Within ML-r2SCAN meta-GGA, orthorhombic tin titanium oxide SnTi3O8 [Immm, #71] is found to have an average linear thermal expansion coefficient at 300 K of 7.4 ppm/°C.

Within ML-r2SCAN meta-GGA, BaY2O4 [P2221] is found to have a static dielectric constant of 18.5.

orthorhombic strontium indium germanide Sr4InGe3 [Pmm2, #25] was studied in ML-r2SCAN meta-GGA, where its shear elastic modulus equals 29.1 GPa.

Within ML-r²SCAN+rVV10 with HSE06 band edges, orthorhombic Cr3C2 (001)/orthorhombic Te2SO7 (010) (remark: this method failed a lab check) is found to have an n-SBH of 1.93 eV.

the orthorhombic Zn2SnO4 (001) [spinel (100)]/orthorhombic Ir2Si (100) interface, lattice match 2 was studied in ML-r²SCAN+rVV10 (remark: this method failed a lab check), where its work of separation (WoS) equals 2.50 J/m2.

Within ML-DD-RSH-CAM, Si on Sb's site in GeSb2Te4 [R3m] (remark: further charges may be stable) is found to have a transition level ε(1-/0) measured from the VBM of 0.00 eV.

HfS2 monolayer in contact with Pb (111) was studied in ML-r²SCAN+rVV10 with HSE06 band edges (remark: this method failed a lab check), where its n-SBH equals 0.25 eV.

Within ML-r²SCAN+rVV10 with HSE06 band edges, orthorhombic SrGd2O4 (001) on top of orthorhombic BiVO4 (010) (remark: 4f levels left out) is found to have a valence band lineup (film measured from the substrate) of 0.57 eV.

melt-quenched amorphous Ge–Si–Se (2 at.% Ge, 18 at.% Si and 80 at.% Se) was studied in ML-r²SCAN+D3 (remark: a learned potential made the glass), where its formation energy equals -0.19 eV/atom.

the tetragonal ZnF2 (100)/cubic InAs (111)A interface was studied in ML-r²SCAN+rVV10 (remark: this method failed a lab check), where its work of separation (WoS) equals 0.80 J/m2.

rhombohedral strontium calcium scandium nitride Sr7Ca2Sc7N6 [R-3m, #166] was studied in ML-r2SCAN meta-GGA (remark: without LO-TO splitting), where its highest optical phonon frequency at Γ equals 525 1/cm.

Within ML-r2SCAN meta-GGA, the (11-20) surface of Sr3CoPtO6 [R-3c] is found to have an ionization potential (IP) of 2.56 eV.

AgZnScTe3 [Cm] (at 300 K) was studied in ML-r²SCAN+rVV10, where its κ_L (isotopically pure) equals 1.49 W/m-K.

Within ML-HSE06 hybrid DFT, monoclinic lanthanum gallium selenide La3GaSe6 [P2_1, #4] is found to have a high-frequency relative permittivity of 6.82.

Within ML-r²SCAN+rVV10, the (11-1) surface of triclinic zirconium niobium chloride ZrNb2Cl6 [P-1, #2] is found to have a surface energy γ of 0.24 J/m2.

Within ML-DFT (PBEsol), Nd2Ir2O7 [Cmc21] is found to have a shear elastic modulus of 70 GPa.

Within an ML model of the study of adsorption in HSE06+D4 (starting from r²SCAN's structures), the (311) surface of PdCoAl2 [Fm-3m] is found to have a ΔE_ads of H (HSE06-D4) of -0.62 eV.

Within ML-r²SCAN+rVV10, Sb (0001) deposited on Na2O (111) (remark: this method failed a lab check) is found to have an interfacial cleavage energy of 0.32 J/m2.

Within ML-HSE06 hybrid DFT, tetragonal cadmium aluminum sulfide CdAl2S4 [I-4, #82] is found to have a high-frequency relative permittivity of 4.55.

Within ML-r²SCAN+rVV10 with HSE06 band edges, a fluorine atom occupying a selenium lattice site (F_Se) in triclinic Sb8Se3S9 [P-1, #2] (optimal growth conditions for forming the defect) (remark: further charges may be stable) is found to have a formation energy with the Fermi level at midgap of 0.37 eV.

triclinic strontium barium hafnium oxide SrBaHf7O16 [P1, #1] was studied in ML-PBE0, where its high-frequency relative permittivity equals 3.90.

a solid solution of barium in cobalt at a temperature of 600 K was studied in ML-r2SCAN meta-GGA, where its ΔG_seg (bulk → GB) equals -2.21 eV.

Within ML-r2SCAN meta-GGA, TaRu on CdZnTe2(110) is found to have an interface energy E_int of 0.72 J/m2.

The (001) surface of monoclinic radium molybdenum oxide RaMo3O10 [P2_1/c, #14] (from the bulk band edges) was studied in ML-HSE06 hybrid DFT, where its ionization potential (IP) equals 8.04 eV.